## amorphous magnesium silicon titanium oxide (Mg0.6Si0.31Ti0.09O1.4)
an ML model of a learned potential results
mass per unit volume: 2.88 g cm⁻³

## K2TlMoF6 in P2_1/c
ML-r2SCAN+U results
remark: without LO-TO splitting
highest Γ-point phonon frequency: 511 cm⁻¹

## NaTa3O8 in Ibam
ML-r2SCAN+U results
CBM effective mass: 1.21 m₀

## NpRh2Ge2 in I4/mmm
ML-r²SCAN results
plasma frequency: 3.19 eV

## Ti(0001) on La-ended La2SiO5(010) (X1 oxyorthosilicate structure)
ML-r2SCAN+rVV10 with HSE06 band edges results
electron barrier height: 1.55 eV

## MgZnIn4Sn2N8 in P-4
ML-r2SCANh results
εs: 11.7

## NaO3 in Cm
ML-HSE06 results
predicted bandgap energy: 2.54 eV

## GeSi3 in P-4m2, substitutional antimony on the germanium site (Sb(Ge)), in the growth that favours it most
ML-r2SCAN with HSE06 band edges results
remark: further charges may be stable
formation energy with the Fermi level at midgap: 0.65 eV

## Cu3InS4 in I-42m
ML-r2SCAN+rVV10 results
modulus of rigidity (G): 21.5 GPa

## Sr2GeO4 in Pna2_1, substitutional fluorine on the oxygen site (F(O))
ML-HSE06 results
remark: further charges may be stable
(0/−1) acceptor level above the valence band: 4.01 eV

## BaLa2Ni9 in R-3m
ML-r²SCAN results
plasma frequency: 2.34 eV

## GeAs2O5 in P2_1
ML-HSE06 results
optical dielectric constant: 3.13